Estimated by a model fitted to DFT

Crystal	Symmetry	System	Functional	Remark	Result
θ-aluminum(III) oxide	C2/m	pair made of a phosphorus atom occupying an oxygen lattice site and a magnesium atom occupying an aluminum lattice site	estimated HSE06	shallow levels aren't counted	E(−/2−) - E_VBM 3.89 eV
bixbyite diindium trioxide	Ia-3	pair made of a silicon atom occupying an indium lattice site and a beryllium atom occupying an indium lattice site	ML-estimated HSE06	shallow levels aren't counted	E(+/0) - E_VBM 1.22 eV
diamond cubic Si	Fd-3m	interstitial C next to interstitial Cr	surrogate HSE06	shallow levels aren't counted	E(+/0) - E_VBM 0.25 eV
wurtzite zinc monoxide	-	pair made of a zirconium atom occupying a zinc lattice site and a zinc-on-oxygen antisite defect	ML-HSE06	shallow levels aren't counted	E(4+/2+) - E_VBM 0.97 eV
rocksalt magnesium monoxide	-	pair made of an interstitial chromium atom and an indium atom occupying a magnesium lattice site	estimated HSE06	shallow levels aren't counted	E(+/0) - E_VBM 5.74 eV
hexagonal gallium mononitride	-	pair made of an interstitial chlorine atom and an aluminum atom occupying a gallium lattice site	surrogate HSE06	shallow levels aren't counted	E(0/−) - E_VBM 2.53 eV
rhombohedral lanthanum aluminium oxide	R-3c	pair made of a sulfur atom occupying an oxygen lattice site and a gallium atom occupying an oxygen lattice site	surrogate HSE06	shallow levels aren't counted	E(0/−) - E_VBM 3.3 eV
monoclinic zirconium(IV) oxide	-	pair made of a tantalum atom occupying a zirconium lattice site and a boron atom occupying a zirconium lattice site	estimated HSE06	shallow levels aren't counted	E(3+/2+) - E_VBM 0.3 eV
HfSiO4	I41/amd	O on Hf's site next to Zr on Si's site	ML-HSE06	shallow levels aren't counted	E(5−/6−) - E_VBM 7.17 eV
β-gallium sesquioxide	-	pair made of an oxygen self-interstitial and a carbon atom occupying an oxygen lattice site	ML-HSE06	shallow levels aren't counted	E(0/2−) - E_VBM 3.79 eV
α-quartz silicon(IV) oxide	-	pair made of an interstitial beryllium atom and the silicon vacancy	surrogate HSE06	shallow levels aren't counted	E(0/−) - E_VBM 4.62 eV
rutile titanium(IV) oxide	-	pair made of an interstitial fluorine atom and an interstitial chromium atom	estimated HSE06	shallow levels aren't counted	E(4+/3+) - E_VBM 0.25 eV
InGaZnO4	P2/m	Na on Ga's site next to W on In's site, an ordered alloy	estimated HSE06	shallow levels aren't counted	E(2+/+) - E_VBM 0.19 eV
4H-carborundum	P6_3mc	pair made of a gallium atom occupying a silicon lattice site and a gallium atom occupying a carbon lattice site	surrogate HSE06	shallow levels aren't counted	E(+/0) - E_VBM 0.66 eV
zincblende gallium monoarsenide	F-43m	pair made of an interstitial vanadium atom and a germanium atom occupying a gallium lattice site	estimated HSE06	shallow levels aren't counted	E(3+/2+) - E_VBM 0.05 eV
cubic diamond (carbon)	-	pair made of an interstitial lithium atom and an interstitial potassium atom	surrogate HSE06	shallow levels aren't counted	E(2+/+) - E_VBM 3.02 eV
hexagonal boron nitride	-	pair made of a zirconium atom occupying a boron lattice site and a silicon atom occupying a boron lattice site	ML-HSE06	shallow levels aren't counted	E(0/−) - E_VBM 4.34 eV
tetragonal SrTiO3	I4/mcm	La on Sr's site next to Te on O's site	ML-estimated HSE06	shallow levels aren't counted	E(5+/3+) - E_VBM 0.96 eV
HfZrO4	Pc	Fe on Zr's site next to Ga on Hf's site, an ordered alloy	surrogate HSE06	shallow levels aren't counted	E(+/0) - E_VBM 0.83 eV
o-hafnium(IV) oxide	Pca2_1	pair made of a zirconium atom occupying a hafnium lattice site and a calcium atom occupying a hafnium lattice site	ML-HSE06	shallow levels aren't counted	E(0/2−) - E_VBM 1.15 eV
tetragonal rutile tin(IV) oxide	-	pair made of an interstitial chromium atom and a phosphorus atom occupying an oxygen lattice site	ML-estimated HSE06	shallow levels aren't counted	E(5+/4+) - E_VBM 0.75 eV
wurtzite BeO	P63mc	C on O's site next to W on Be's site	surrogate HSE06	shallow levels aren't counted	E(−/2−) - E_VBM 7.76 eV
cubic yttrium sesquioxide	-	pair made of a zinc atom occupying an yttrium lattice site and a lithium atom occupying an yttrium lattice site	ML-predicted HSE06	shallow levels aren't counted	E(−/2−) - E_VBM 1.79 eV
fluorite ceric oxide	-	pair made of a zinc atom occupying a cerium lattice site and a lithium atom occupying a cerium lattice site	ML-HSE06	shallow levels aren't counted	E(−/2−) - E_VBM 1.3 eV